Properties predicted by machine learning for possibly hypothetical materials (not calculations):

ML-r2SCAN with HSE06 band edges predicts that the Cu2As/silicon(001) contact, with Y segregation (remark: this method failed a lab check) has an E_c − E_F at the interface of 0.2 eV.

ML-r2SCAN meta-GGA gives Cd2OSe (Cmc21, orthorhombic) an estimated band gap of 0.2 eV.

ML-r2SCAN+D3 predicts that a-Ga8Si38Te54 (remark: a learned potential made the glass) has a form. energy of 0.0 eV atom⁻¹.

ML-r2SCAN meta-GGA gives Nb4Ge3 (I4/mmm, tetragonal) a shear modulus μ of 89 GPa.

ML-r2SCAN with HSE06 band edges gives the chromium monosilicide/AlGaN2(0001) contact (remark: this method failed a lab check) an E_c − E_F at the interface of 1.8 eV.

ML-r2SCAN meta-GGA gives Hf3TiSi2Sn2Pt4 (P-43m, cubic) a conduction-band effective mass of 0.9 m₀.

ML-r2SCAN meta-GGA predicts that Ti5B8C (Pnnm, orthorhombic) has an estimated band gap of 0.0 eV.

ML-r2SCAN meta-GGA gives neutral Va_As in BaHf(AsO4)2 (C2/m, monoclinic) (in the arsenic-rich limit) a ΔE_f of 8.9 eV.

ML-r2SCAN meta-GGA predicts that the vanadium dihydride/c-BN(001) contact has an interfacial energy of 3.3 J/m^2.

ML-r2SCAN+U gives a SrZnNi(PO4)2(001) slab (P-1, triclinic) (from the bulk band edges) an ionisation energy of 5.6 eV.

an ML model of a dielectric-dependent hybrid + SOC predicts that the NaTa0.25Nb0.75O3/strontium titanate heterojunction, strained to PbTiO3 (001) (remark: this method failed a lab check) has a conduction band lineup (second layer measured from the first layer) of 0.2 eV.

ML-DFT-LDA gives a Hf3In2C2(10-13) slab (P-3m1, trigonal) an E_vac − E_F of 4.1 eV.